Machine-learning estimates, not calculations

When the Al$_\text{Si}$–Al$_\text{Si}$ pair in zinc blende SiC is calculated with ML-estimated HSE06 hybrid DFT, the complex binding energy (positive = bound) for Al$_\text{Si}$ (q = 0) + Al$_\text{Si}$ (q = 0) → (Al$_\text{Si}$-Al$_\text{Si}$) (q = 0) is 0.17 eV.
When Lu on Hf's site next to Ti on Hf's site in HfO2 [Pca21] is calculated with ML-predicted HSE06 hybrid DFT (remark: shallow levels aren't counted), the (-1/-2) CTL above the VBM is 3.94 eV.